# Machine-learning estimates for materials that may not exist (not calculations)

[ML-r2SCAN+U] MgZnAg4F8 (magnesium zinc silver fluoride) (C2, monoclinic), at a temperature of 300 K: isotopically pure lattice thermal conductivity = 0.91 W/(m K)
[ML-r²SCAN] Ba3P2S6 (R-3c, rhombohedral), at a temperature of 300 K: isotopically pure lattice thermal conductivity = 0.65 W/(m K)
[ML-r2SCAN+rVV10 with HSE06 band edges] I4/mmm In(001)/P-1 Mg2V2O7(001) (remark: this method failed a lab check): electron barrier = 0.39 eV
[ML-r²SCAN] Rb2TiAl3O7 (rubidium titanium aluminum oxide) (F-43m, cubic): hole mass = 13.0 m_e
[ML-r2SCAN with hybrid band edges] InAlAs2 with an amorphous TiN0.52O1.22 overlayer (remark: a learned potential made the glass; this method failed a lab check): electron barrier = 0.13 eV
[ML-HSE06] K2PbHfTe4 (potassium lead hafnium telluride) (P2/m, monoclinic), (20-1) surface, from the bulk band edges: ionization potential = 3.75 eV
[ML-r2SCAN+rVV10] LiBiMgCl6 (lithium bismuth magnesium chloride) (P-31c, trigonal): hole mass = 2.37 m_e
[ML-r2SCAN+rVV10] amorphous Zn18.6Ge13.8Sn7.1O60.5 (remark: a learned potential made the glass): density = 5.37 g/cm³